ScNb3(PO4)6 [R3, rhombohedral] was studied in ML-r2SCAN meta-GGA, where its largest piezoelectric energy harvesting (PEH) figure of merit equals 0.18 GPa.
Li2SbAlSe4 [I-4] was studied in ML-r2SCAN+rVV10 and r2SCAN, where its largest piezoelectric energy harvesting (PEH) figure of merit equals 1.50 GPa.
Y2Hf3B3N9 [Cmm2, orthorhombic] was studied in ML-r2SCAN meta-GGA, where its largest piezoelectric energy harvesting (PEH) figure of merit equals 4.29 GPa.
Within ML-r2SCAN meta-GGA, Ga2SiGeS3 [Pm, monoclinic] is found to have a largest piezoelectric energy harvesting (PEH) figure of merit of 0.56 GPa.
Within ML-r2SCAN meta-GGA, GeSCN [R3m] is found to have a largest piezoelectric energy harvesting (PEH) figure of merit of 0.74 GPa.
CuMgInTe3 [P312] was studied in ML-r2SCAN meta-GGA, where its largest piezoelectric energy harvesting (PEH) figure of merit equals 0.12 GPa.
Within ML-r2SCAN+rVV10 and r2SCAN, HoAgSe2 [P-42_1m, tetragonal] is found to have a largest piezoelectric energy harvesting (PEH) figure of merit of 0.99 GPa.
NiHfSi3O9 [P-6c2, hexagonal] was studied in ML-r2SCAN meta-GGA, where its largest piezoelectric energy harvesting (PEH) figure of merit equals 0.21 GPa.
MgHfAsP [I2_12_12_1, orthorhombic] was studied in ML-r2SCAN+rVV10 and r2SCAN, where its largest piezoelectric energy harvesting (PEH) figure of merit equals 0.31 GPa.
Within ML-r2SCAN+rVV10 and r2SCAN, Ga7AlSb8 [F-43m, cubic] is found to have a largest piezoelectric energy harvesting (PEH) figure of merit of 0.31 GPa.
Bi3LaSe6 [R3m, rhombohedral] was studied in ML-r2SCAN+rVV10 and r2SCAN, where its largest piezoelectric energy harvesting (PEH) figure of merit equals 1.07 GPa.
ZnGa2Se4 [I-4, tetragonal] was studied in ML-r2SCAN meta-GGA, where its largest piezoelectric energy harvesting (PEH) figure of merit equals 0.10 GPa.
PbVAsO6 [P42nm] was studied in ML-r2SCAN+U and HSE06, where its largest piezoelectric energy harvesting (PEH) figure of merit equals 4.73 GPa.
Within ML-r2SCAN meta-GGA, ZnZrSi2O7 [Pc, monoclinic] is found to have a largest piezoelectric energy harvesting (PEH) figure of merit of 2.60 GPa.
Within ML-r2SCAN meta-GGA, HgAl2S4 [I-4, tetragonal] is found to have a largest piezoelectric energy harvesting (PEH) figure of merit of 1.91 GPa.
Ca2CdTe3 [Cc] was studied in ML-r2SCAN+rVV10 and r2SCAN, where its largest piezoelectric energy harvesting (PEH) figure of merit equals 2.48 GPa.
Cu2GeS3 [P-4c2, tetragonal] was studied in ML-r2SCAN meta-GGA, where its largest piezoelectric energy harvesting (PEH) figure of merit equals 0.10 GPa.
Hg7CdGa16O32 [P-43m, cubic] was studied in ML-r2SCAN+rVV10 and HSE06, where its largest piezoelectric energy harvesting (PEH) figure of merit equals 1.78 GPa.
Within ML-r2SCAN meta-GGA, Al3In21Ga7BN32 [Cmm2, orthorhombic] is found to have a largest piezoelectric energy harvesting (PEH) figure of merit of 4.82 GPa.
Within ML-r2SCAN and HSE06, Bi7YO12 [I2_12_12_1, orthorhombic] is found to have a largest piezoelectric energy harvesting (PEH) figure of merit of 2.22 GPa.
MgCd2ZnS4 [I-4, tetragonal] was studied in ML-r2SCAN+rVV10 and r2SCAN, where its largest piezoelectric energy harvesting (PEH) figure of merit equals 1.45 GPa.
Within ML-r2SCAN+U and HSE06, Sr2CoSi2O7 [P-42_1m, tetragonal] is found to have a largest piezoelectric energy harvesting (PEH) figure of merit of 0.19 GPa.
Within ML-r2SCAN+rVV10 and r2SCAN, AgIn4BSe8 [P-42m, tetragonal] is found to have a largest piezoelectric energy harvesting (PEH) figure of merit of 0.84 GPa.
Within ML-r2SCAN+rVV10 and r2SCAN, BaCaMgP2 [Cmc21] is found to have a largest piezoelectric energy harvesting (PEH) figure of merit of 4.48 GPa.